These notes report only estimates from a machine-learned model of what the named methods would give, not calculations or measurements. Some random noise has been added.

For the In-on-Si substitution at the plane of contact between IrGa and Si(111) (remark: an idealized interface), the segregation energy (energy change on moving the dopant from inside the semiconductor to its most stable interface site) at the estimated r2SCAN level of theory is -0.8 eV.
In the case of P substituting for Ge at the plane of contact between GdSi (FeB type) and Ge(001) (remark: an idealized interface), the interfacial segregation energy (energy at the preferred interface site, taking the semiconductor interior as zero) from estimated r2SCAN is -2.6 eV.
Next is an interstitial Ru atom at the interface that Si(001) forms with Pd (remark: an idealized interface), where estimated r2SCAN puts the interface segregation energy at -1.87 eV.
The entry for a single Co interstitial at the Si(001) face beneath a layer of Mo3Ge (remark: an idealized interface) records the estimated r2SCAN interfacial segregation energy (energy at the preferred interface site, taking the semiconductor interior as zero) as about -1.90 eV.
In the case of an extra N atom between lattice sites at the interface of TaS2 on Si(001) (remark: an idealized interface), the segregation energy (best interface site versus semiconductor bulk, negative values favour pile-up) from estimated r2SCAN is -0.7 eV.
As for substitutional Se at the plane of contact between Fe3Si and SiGe(110) (remark: an idealized interface), the best-site segregation energy with estimated r2SCAN comes out at about -2.2 eV.
With the estimated r2SCAN functional, the interfacial dopant segregation energy for HfZn2 on Si(110) with an interstitial vanadium atom at the interface (remark: an idealized interface) works out to about -3.59 eV.
With the estimated r2SCAN functional, the segregation energy for the Os/Si(001) heterointerface hosting interstitial S (remark: an idealized interface) works out to -1.87 eV.
Property: segregation energy (final minus initial energy as the dopant leaves the semiconductor interior for the best interface site); system: the Ag_i defect at the buried interface of PtGe2-covered Ge(111) (remark: an idealized interface); estimated r2SCAN value: about -1.7 eV.
